{"compound": "Sr₂VPt₇P₃ (116)", "space_group": "No. 119", "method": "ML-RPBE", "sulfur adsorption energy calculated with the RPBE functional [eV]": -1.46}
{"compound": "Mg₃SnP₂Se₂", "space_group": "No. 62", "method": "ML-G0W0 with spin-orbit coupling", "estimated VBM–CBM gap [eV]": 2.60}
{"compound": "Zn2MnTa2O8", "space_group": "C2/c", "system": "(010) surface, from the bulk band edges", "method": "ML-r2SCAN+U", "ionization energy [eV]": 5.85}
{"compound": "tetragonal CaWO₄(112) deposited on orthorhombic Sr₂PdO₃(001)", "method": "ML-r2SCAN+rVV10", "remark": "this method failed a lab check", "W_sep [J/m²]": 0.78}